Estimates, from a fitted model

Columns: ML-estimated band gap [eV]; ML-estimated formation enthalpy [eV per atom]; ML-estimated θ_D [K]
InGeAsSe 0.8, -0.34, 199
Ag2Ga2Bi2S3Cl8 2.3, -0.91, 174
potassium holmium selenide K2Ho8Se13 1.9, -2.04, 209
Ag2GeSe1.3S1.7 1.6, -0.28, 185
AgInGeS4 2.6, -0.54, 221
I41/amd Er0.61Lu0.39O4V 3.7, -3.16, 411
terbium cerium nickel antimonide Tb0.92Ce0.08Ni0.96Sb 0.19, -0.98, 308
Rb0.5BaNa1.5Ta2O7 3.7, -2.97, 395
strontium mercury sulfide SrHgS2 2.2, -1.32, 199
rubidium titanium selenide Rb4Ti3Se14 1.4, -1.00, 163
F-43m Ga0.796Al0.204As0.05Sb0.95 0.9, -0.24, 276
C0.75Pd0.25O2 2.3, -1.10, 297
rhenium tungsten oxide Re0.19W0.81O3 2.2, -2.07, 356
Cs2Si2Hg3Se8 2.3, -0.69, 133
SrLiAsS3 2.5, -1.28, 271
Li2CaSiS4 4.3, -1.57, 377
Sr2.85Ba0.15SiO 0.8, -1.48, 302
potassium sodium oxide KNaO 3.4, -1.36, 369
Ga0.96B0.04N 3.4, -0.73, 639
Na2Ag2GeSe4 2.0, -0.60, 180
Cr0.6Al2.25O4 4.5, -3.21, 714
lithium calcium magnesium nitride LiCa5Mg2N5 2.5, -0.92, 512
scandium thallium zinc sulfide ScTlZnS3 2.0, -1.34, 252
Ba3Ga2(AsO4)4 4.4, -2.23, 343